Machine-learning estimates, not calculations

## Fm-3m La(111) on P-3m1 CaMg2Bi2(0001)
ML-predicted r2SCAN+rVV10 results
remark: this method failed a lab check: work of separation
work of separation W_sep: 1.46 J/m²

## Zn (0001) (P6_3/mmc)/Cu3Au (110) (Pm-3m) interface
ML-predicted r2SCAN+rVV10 results
work of separation W_sep: 2.48 J/m²

## VNi3 (001) (I4/mmm)/GeS (100) (Pnma) interface
ML-predicted r2SCAN+rVV10 results
remark: this method failed a lab check: work of separation
work of separation W_sep: 2.51 J/m²

## LaMg (100) (Pm-3m)/ScN (100) (Fm-3m) interface
ML-predicted r2SCAN+rVV10 results
remark: this method failed a lab check: work of separation
work of separation W_sep: 1.12 J/m²